| formula | functional | remark | predicted Tauc-plot optical bandgap [eV] |
|---|---|---|---|
| amorphous Se53Sb27As20 | ML-r2SCAN with HSE06's shift | a learned potential made the glass; this method failed a lab check | 1.27 |
| amorphous In2O3-SiO2 (molar ratio 34.2:65.8) | ML-r2SCAN with HSE06's shift | a learned potential made the glass; this method failed a lab check | 3.51 |
| amorphous La2O3-doped Al2O3 (19 mol% La2O3) | ML-r2SCAN with HSE06's shift | a learned potential made the glass; this method failed a lab check | 6.22 |
| amorphous HfO2-GeO2 (40 mol% GeO2, balance HfO2) | ML-r2SCAN with HSE06's shift | a learned potential made the glass; this method failed a lab check | 5.17 |
| amorphous Si0.81Zr0.11B0.08O0.84N0.75 | ML-r2SCAN with HSE06's shift | a learned potential made the glass; this method failed a lab check | 3.90 |
| amorphous CaO-SiO2-MgO (molar ratio 47:44:9) | ML-r2SCAN with HSE06's shift | a learned potential made the glass; this method failed a lab check | 6.08 |
| amorphous Ge40Te32Se28 | ML-r2SCAN with HSE06's shift | a learned potential made the glass; this method failed a lab check | 0.68 |
| amorphous In20Ga18Se49Te13 | ML-r2SCAN with HSE06's shift | a learned potential made the glass; this method failed a lab check | 1.20 |
| amorphous Zr49La38P13 oxide | ML-r2SCAN with HSE06's shift | a learned potential made the glass; this method failed a lab check | 5.33 |
| amorphous Se59Sb26As15 | ML-r2SCAN with HSE06's shift | a learned potential made the glass; this method failed a lab check | 1.33 |
| amorphous TiO2-Nb2O5-Na2O (molar ratio 76.5:20.4:3.1) | ML-r2SCAN with HSE06's shift | a learned potential made the glass; this method failed a lab check | 4.06 |
| amorphous La2O3-MgO-TeO2-Nb2O5 (molar ratio 45:23.3:21.7:10.1) | ML-r2SCAN with HSE06's shift | a learned potential made the glass; this method failed a lab check | 4.16 |
| amorphous GeO2-SiO2-Al2O3 (molar ratio 63.8:29.8:6.4) | ML-r2SCAN with HSE06's shift | a learned potential made the glass; this method failed a lab check | 5.12 |
| amorphous Sn66In34 | ML-r2SCAN with HSE06's shift | a learned potential made the glass; this method failed a lab check | 0.60 |
| amorphous Bi97Al3 oxynitride with 48% N | ML-r2SCAN with HSE06's shift | a learned potential made the glass; this method failed a lab check | 2.01 |
| amorphous Se43Ge42Sb15 | ML-r2SCAN with HSE06's shift | a learned potential made the glass; this method failed a lab check | 0.63 |
| amorphous Ti69Hf31 oxide | ML-r2SCAN with HSE06's shift | a learned potential made the glass; this method failed a lab check | 4.11 |
| amorphous Te85Ge8In7 | ML-r2SCAN with HSE06's shift | a learned potential made the glass; this method failed a lab check | 0.57 |
| amorphous Mo72Ni28 oxide | ML-r2SCAN with HSE06's shift | a learned potential made the glass; this method failed a lab check | 3.95 |
| amorphous Sb49S37Se14 | ML-r2SCAN with HSE06's shift | a learned potential made the glass; this method failed a lab check | 1.08 |
| amorphous Se40Te37Hf23 | ML-r2SCAN with HSE06's shift | a learned potential made the glass; this method failed a lab check | 1.26 |
| amorphous TeO1.04N0.64 | ML-r2SCAN with HSE06's shift | a learned potential made the glass; this method failed a lab check | 2.62 |
| amorphous In47Te40Ge13 | ML-r2SCAN with HSE06's shift | a learned potential made the glass; this method failed a lab check | 0.38 |
| amorphous Si60K40 oxide | ML-r2SCAN with HSE06's shift | a learned potential made the glass; this method failed a lab check | 5.78 |
| amorphous As44Se34Sb22 | ML-r2SCAN with HSE06's shift | a learned potential made the glass; this method failed a lab check | 0.92 |
| amorphous Hf0.95Al0.05O1.67N0.21 | ML-r2SCAN with HSE06's shift | a learned potential made the glass; this method failed a lab check | 4.33 |
| amorphous SrO/La2O3-doped SiO2 (15.5 mol% SrO and 3.1 mol% La2O3) | ML-r2SCAN with HSE06's shift | a learned potential made the glass; this method failed a lab check | 6.63 |
| amorphous As48Se35Ge11P6 | ML-r2SCAN with HSE06's shift | a learned potential made the glass; this method failed a lab check | 1.16 |
| amorphous Sb66As22Se12 | ML-r2SCAN with HSE06's shift | a learned potential made the glass; this method failed a lab check | 0.27 |
| amorphous Si0.58Al0.39B0.03O0.97N0.55 | ML-r2SCAN with HSE06's shift | a learned potential made the glass; this method failed a lab check | 5.38 |
| glassy Si$_{30.8}$Zr$_{4.6}$O$_{52.3}$N$_{12.3}$ | ML-r2SCAN with HSE06's shift | a learned potential made the glass; this method failed a lab check | 4.62 |
| amorphous Zr44Ba29Ta19Al8 oxide | ML-r2SCAN with HSE06's shift | a learned potential made the glass; this method failed a lab check | 5.21 |